Machine-learning estimates, not calculations

I-42d MgGeAs2(100) on Fm-3m CaS(100) by surrogate r²SCAN+rVV10 → work of separation 0.7 J/m²
hexagonal NiSb(10-10)/tetragonal MoO2(100) interface by surrogate r²SCAN+rVV10 → work of separation 0.4 J/m²